{"compound": "Ca15Sn4Pb5Se24 (calcium tin lead selenide)", "space_group": "C2/m", "method": "ML-r²SCAN+rVV10 shifted to the HSE06 gap", "optical absorption edge at 1 μm⁻¹ (direct transitions only) [eV]": 1.74}
{"compound": "Gd(TeO3)Cl", "space_group": "P-1", "method": "ML-r²SCAN shifted to the HSE06 gap", "optical absorption edge at 1 μm⁻¹ (direct transitions only) [eV]": 5.13}
{"compound": "Cu2OF2", "space_group": "C2/c", "method": "ML-r²SCAN+U shifted to the HSE06 gap", "optical absorption edge at 1 μm⁻¹ (direct transitions only) [eV]": 3.87}
{"compound": "Rb2Mo4O13 (rubidium molybdenum oxide)", "space_group": "P-1", "method": "ML-r²SCAN shifted to the HSE06 gap", "optical absorption edge at 1 μm⁻¹ (direct transitions only) [eV]": 4.42}
{"compound": "C2H6MgS6", "space_group": "Pbca", "method": "ML-r²SCAN+rVV10 shifted to the HSE06 gap", "optical absorption edge at 1 μm⁻¹ (direct transitions only) [eV]": 4.14}
{"compound": "Y2PdTe3 (yttrium palladium telluride)", "space_group": "Pnma", "method": "ML-r²SCAN+rVV10 shifted to the HSE06 gap", "optical absorption edge at 1 μm⁻¹ (direct transitions only) [eV]": 0.84}
{"compound": "C14H12FIN2O4", "space_group": "P2_1", "method": "ML-r²SCAN+rVV10 shifted to the HSE06 gap", "optical absorption edge at 1 μm⁻¹ (direct transitions only) [eV]": 4.20}
{"compound": "RbTaB2O6", "space_group": "Cc", "method": "ML-r²SCAN shifted to the HSE06 gap", "optical absorption edge at 1 μm⁻¹ (direct transitions only) [eV]": 5.66}
{"compound": "La2Te2O", "space_group": "P3m1", "method": "ML-r²SCAN+rVV10 shifted to the HSE06 gap", "optical absorption edge at 1 μm⁻¹ (direct transitions only) [eV]": 2.18}
{"compound": "Rb6CdCl8 (rubidium cadmium chloride)", "space_group": "P-3m1", "method": "ML-r²SCAN+U+rVV10 shifted to the HSE06 gap", "optical absorption edge at 1 μm⁻¹ (direct transitions only) [eV]": 5.68}
{"compound": "Y2CuSe4 (yttrium copper selenide)", "space_group": "P2_1/c", "method": "ML-r²SCAN shifted to the HSE06 gap", "optical absorption edge at 1 μm⁻¹ (direct transitions only) [eV]": 2.09}
{"compound": "SrCoF5 (strontium cobalt fluoride)", "space_group": "C2/m", "method": "ML-r²SCAN+U shifted to the HSE06 gap", "optical absorption edge at 1 μm⁻¹ (direct transitions only) [eV]": 4.52}
{"compound": "NaRhH4 (sodium rhodium hydride)", "space_group": "P-1", "method": "ML-r²SCAN shifted to the HSE06 gap", "optical absorption edge at 1 μm⁻¹ (direct transitions only) [eV]": 2.31}
{"compound": "Fr2PbI3Cl", "space_group": "Immm", "method": "ML-r²SCAN shifted to the HSE06 gap + SOC", "optical absorption edge at 1 μm⁻¹ (direct transitions only) [eV]": 1.74}
{"compound": "C6F6N2O2", "space_group": "P2_1/c", "method": "ML-r²SCAN+rVV10 shifted to the HSE06 gap", "optical absorption edge at 1 μm⁻¹ (direct transitions only) [eV]": 3.92}
{"compound": "BaNi2F6 (barium nickel fluoride)", "space_group": "P-31m", "method": "ML-r²SCAN+U shifted to the HSE06 gap", "optical absorption edge at 1 μm⁻¹ (direct transitions only) [eV]": 6.70}
{"compound": "ScAsN2", "space_group": "C2/c", "method": "ML-r²SCAN shifted to the HSE06 gap", "optical absorption edge at 1 μm⁻¹ (direct transitions only) [eV]": 2.10}
{"compound": "Cs3SrCa2Cl9 (cesium strontium calcium chloride)", "space_group": "P-3m1", "method": "ML-r²SCAN+rVV10 shifted to the HSE06 gap", "optical absorption edge at 1 μm⁻¹ (direct transitions only) [eV]": 6.91}
{"compound": "CsTlSiOS2", "space_group": "C2/m", "method": "ML-r²SCAN+rVV10 shifted to the HSE06 gap", "optical absorption edge at 1 μm⁻¹ (direct transitions only) [eV]": 3.85}
{"compound": "Cs2Mn8Mo7F48 (cesium manganese molybdenum fluoride)", "space_group": "R-3", "method": "ML-r²SCAN+U shifted to the HSE06 gap", "optical absorption edge at 1 μm⁻¹ (direct transitions only) [eV]": 1.82}
{"compound": "Tl3RuF6 (thallium ruthenium fluoride)", "space_group": "P-1", "method": "ML-r²SCAN shifted to the HSE06 gap", "optical absorption edge at 1 μm⁻¹ (direct transitions only) [eV]": 2.41}
{"compound": "K2In2Se3 (potassium indium selenide)", "space_group": "C2/m", "method": "ML-r²SCAN+rVV10 shifted to the HSE06 gap", "optical absorption edge at 1 μm⁻¹ (direct transitions only) [eV]": 1.84}
{"compound": "Ba2GaGeAs", "space_group": "P2_1/m", "method": "ML-r²SCAN+rVV10 shifted to the HSE06 gap", "optical absorption edge at 1 μm⁻¹ (direct transitions only) [eV]": 0.59}
{"compound": "C16H15KClB3", "space_group": "P-1", "method": "ML-r²SCAN+rVV10 shifted to the HSE06 gap", "optical absorption edge at 1 μm⁻¹ (direct transitions only) [eV]": 4.40}